{"formula": "SrGa2O4", "sg": "P21/c", "case": "Ni on Ga's site", "xc": "an ML model of the study of a defect (r²SCAN, against HSE06's band edges)", "remark": "further charges may be stable", "defect formation energy at mid-gap under the most favorable growth conditions [eV]": 1.0}
{"formula": "feldspar-type Ga2O8Si2Sr", "case": "Rb substitutional on Sr (Rb(Sr)), growth conditions most conducive to defect formation", "xc": "ML-r²SCAN with HSE06 band edges", "remark": "further charges may be stable", "defect formation energy E^f for a mid-gap Fermi level [eV]": 0.7}
{"formula": "olivine-type Ca2S4Si", "case": "Pb substitutional on Ca (Pb(Ca)), growth conditions most conducive to defect formation", "xc": "ML-r²SCAN with HSE06 band edges", "remark": "further charges may be stable", "defect formation energy E^f for a mid-gap Fermi level [eV]": 0.1}
{"formula": "Ag2CdO4Sn", "sg": "No. 6", "case": "H interstitial (H(i))", "xc": "an ML model of the study of a defect (r²SCAN+rVV10, against HSE06's band edges)", "remark": "further charges may be stable", "defect formation energy at mid-gap under the most favorable growth conditions [eV]": 0.2}
{"formula": "Nd10S19", "sg": "P42/n", "case": "F on S's site, in the growth that favours it most", "xc": "ML-r²SCAN with HSE06 band edges", "remark": "further charges may be stable", "defect formation energy E^f for a mid-gap Fermi level [eV]": 1.1}
{"formula": "CIn2S", "sg": "No. 122", "case": "Na substitutional on In (Na(In)), growth conditions most conducive to defect formation", "xc": "ML-r²SCAN+rVV10 with HSE06 band edges", "remark": "further charges may be stable", "defect formation energy E^f for a mid-gap Fermi level [eV]": 3.6}
{"formula": "EuF3", "sg": "Pnma", "case": "Cd on Eu's site", "xc": "an ML model of the study of a defect (r²SCAN, against HSE06's band edges, with one trapped carrier's self-interaction removed)", "remark": "further charges may be stable", "defect formation energy at mid-gap under the most favorable growth conditions [eV]": 0.7}
{"formula": "C2CsO6Sm", "sg": "No. 15", "case": "Ba substitutional on Cs (Ba(Cs)), growth conditions most conducive to defect formation", "xc": "ML-r²SCAN with HSE06 band edges", "remark": "further charges may be stable", "defect formation energy E^f for a mid-gap Fermi level [eV]": 0.5}
{"formula": "Ba2ErBiO6", "sg": "C2/m", "case": "C on Bi's site", "xc": "an ML model of the study of a defect (r²SCAN, against HSE06's band edges)", "remark": "further charges may be stable", "defect formation energy at mid-gap under the most favorable growth conditions [eV]": 2.8}
{"formula": "AlBeGaN4Si", "sg": "No. 144", "case": "Mg substitutional on Al (Mg(Al)), growth conditions most conducive to defect formation", "xc": "ML-r²SCAN with HSE06 band edges", "remark": "further charges may be stable", "defect formation energy E^f for a mid-gap Fermi level [eV]": 0.5}
{"formula": "AgO4PtRh", "sg": "No. 11", "case": "S substitutional on O (S(O))", "xc": "an ML model of the study of a defect (r²SCAN, against HSE06's band edges, with one trapped carrier's self-interaction removed)", "remark": "further charges may be stable", "defect formation energy at mid-gap under the most favorable growth conditions [eV]": 2.2}
{"formula": "Ca4Hf3O12Pt", "sg": "No. 2", "case": "Pt vacancy defect (Vac(Pt)), growth conditions most conducive to defect formation", "xc": "ML-r²SCAN with HSE06 band edges", "remark": "further charges may be stable", "defect formation energy E^f for a mid-gap Fermi level [eV]": 2.5}